Machine-learning estimates, not calculations

Task: estimate the ML-HSE06 result for a magnesium atom occupying a zirconium lattice site adjacent to a lithium interstitial (Mg_Zr–Li_i) in hafnium zirconium oxide (HfZrO4) (Pc, monoclinic) (compositionally ordered alloy) (remark: shallow levels aren't counted).
Answer: (+1/-1) defect level above the top of the valence band 0.95 eV

Q: What does ML-estimated HSE06 give for Ga on P's site next to O on P's site in zinc-blende InP (F-43m) (remark: shallow levels aren't counted)?
A: The (+2/+1) defect level above the top of the valence band is 0.25 eV.

Task: estimate the estimated HSE06 result for a beryllium interstitial adjacent to a potassium interstitial (Be_i–K_i) in wurtzite GaN (remark: shallow levels aren't counted).
Answer: (+3/+1) defect level above the top of the valence band 2.89 eV

Task: estimate the ML-predicted HSE06 result for a rhenium atom occupying a hafnium lattice site adjacent to a vanadium interstitial in baddeleyite-type HfO2 (remark: shallow levels aren't counted).
Answer: (+4/+3) defect level above the top of the valence band 2.2 eV